ML-r2SCAN gives CsSi3 in I-4m2, no. 119 a largest longitudinal d of 1.0 pC/N.
ML-r2SCAN gives Zn2Sc2O5 in R3m a largest longitudinal d of 0.9 pC/N.
ML-r2SCAN+rVV10 and r2SCAN gives ZnP2Se6 in C2, no. 5 a largest longitudinal d of 3.1 pC/N.
ML-r2SCAN+rVV10 and r2SCAN predicts that BaLi2SiSe3S in Pm has a largest longitudinal d of 5.3 pC/N.
ML-r2SCAN predicts that Ba2Zn3P4Se10 in Pca2_1, no. 29 has a largest longitudinal d of 3.3 pC/N.
ML-r2SCAN gives Be2Li2TeSeF2 in P4mm, no. 99 a largest longitudinal d of 3.9 pC/N.
ML-r2SCAN+U and HSE06 gives Ba3CoAl8O16 in P-4m2, no. 115 a largest longitudinal d of 3.0 pC/N.
ML-r2SCAN+rVV10 and r2SCAN predicts that BaSb in P-62m, no. 189 has a largest longitudinal d of 1.6 pC/N.
ML-r2SCAN predicts that Mg2CdBa2S5 in I-4m2, no. 119 has a largest longitudinal d of 6.8 pC/N.
ML-r2SCAN+rVV10 and HSE06 predicts that CuMn2AlSe4 in I-42m has a largest longitudinal d of 2.7 pC/N.
ML-r2SCAN+rVV10 and r2SCAN gives Al2Te2S in Imm2 a largest longitudinal d of 5.6 pC/N.
ML-r2SCAN and HSE06 gives Zn4SnPbS6 in P3m1, no. 156 a largest longitudinal d of 15.4 pC/N.
ML-r2SCAN and HSE06 gives Zn3ZrO7 in C2221 a largest longitudinal d of 2.6 pC/N.
ML-r2SCAN predicts that Ga5Sb3Se2S in Pmm2, no. 25 has a largest longitudinal d of 4.8 pC/N.
ML-r2SCAN gives ordered Mg0.5Hg0.25Cd0.25S in I-42m, no. 121 a largest longitudinal d of 7.4 pC/N.
ML-r2SCAN and HSE06 predicts that La3FeInO7 in P63 has a largest longitudinal d of 14.8 pC/N.